Estimates, from a fitted model

Columns: ML-estimated thermal conductivity k [W/(m K)]; ML-estimated atomic volume [Å³/atom]; ML-estimated formation enthalpy per atom [eV/atom]; ML-estimated highest zone-center phonon frequency [cm⁻¹]
Ag3SiP7 = 1.60, 19.04, -0.13, 560
NiAs2Cl12 = 1.37, 26.4, -0.72, 450
CeCo3Te4 = 1.95, 22.1, -0.58, 240
Eu6Ti3As14 = 2.20, 22.3, -1.01, 270
monoclinic Yb1.9Sc0.1Si2O7 (No. 12) = 4.57, 12.50, -3.48, 1000
Zr0.91Ti0.09SbRu = 6.3, 19.58, -0.72, 270
BaCuTe2 = 6.3, 29.7, -1.05, 170
EuMg2As2 (P-3m1) = 4.74, 24.5, -1.11, 260
GeCoMo = 10.7, 13.21, -0.21, 300
Ca2.4Lu1.6Bi3 = 1.63, 30.4, -0.94, 180
Sb2BaO4 = 1.75, 19.65, -2.04, 720
Cu0.88Ag0.1In0.8Al0.2Te2 = 1.87, 29.3, -0.35, 290
Pb4Gd4Mg3PtO15 = 1.53, 14.10, -2.51, 670
Zn0.3798Mg0.0422Ga0.413S = 3.40, 20.3, -1.01, 430
monoclinic Li3Sb2Ga (No. 14) = 3.78, 21.3, -0.52, 340
CdLaOP = 3.43, 19.93, -1.99, 420
VSiRu = 5.7, 13.31, -0.59, 440
NdCd3As3P6 = 1.51, 22.1, -0.35, 410
KCe3Mn2Bi6 = 2.22, 30.0, -0.71, 180
CuBSeO = 3.10, 14.45, -1.02, 1300
Fe2Br4O = 1.73, 25.5, -0.90, 610
AsZnGeN = 7.4, 16.61, -0.19, 660
SrFe3Ni2P5 = 3.62, 13.92, -0.65, 440
monoclinic Pd2SO4 (No. 14) = 5.3, 14.07, -0.98, 1000